A fitted model's guesses for known or invented materials

Calculations on the largely disordered Al/amorphous ZrO2 interface, with 2 O/nm² at the interface with ML-DFT (r2SCAN) (remark: a learned potential made the glass) yield a work of separation with slabs frozen at the interface geometry of 2.92 J/m^2.

With ML-r2SCAN+rVV10, we obtain for the cubic VH2 (111)/cubic Ge (111) interface (remark: this method failed a lab check) a W_sep of 1.52 J/m^2.

With ML-HSE06 with spin–orbit coupling, we obtain for the interface of In0.1875Al0.5Ga0.3125N with In0.1875Al0.4375Ga0.375N (substrate: GaN(10−10)) (remark: this method failed a lab check) a valence band step from In0.1875Al0.4375Ga0.375N to In0.1875Al0.5Ga0.3125N of -0.06 eV.

Calculations on amorphous Sb54Te29W17 oxide with ML-DFT (r2SCAN) (remark: a learned potential made the glass) yield a static dielectric constant of 18.6.